Machine-learning estimates for possibly hypothetical materials (not first-principles results):

With ML-DD-r2SCANH with spin-orbit coupling, we obtain for Bi1 O4 Ta1 [I4_1/a, #88] an excess of the least direct gap over the band gap by DD-r2SCANH of 0.094 eV.
Calculations on ordered LaMg0.5Zn0.5ZrIrRu [C2/m, #12] with ML-r²SCAN yield a resistivity times mean free path of 23.0 ×10⁻¹⁶ Ω m².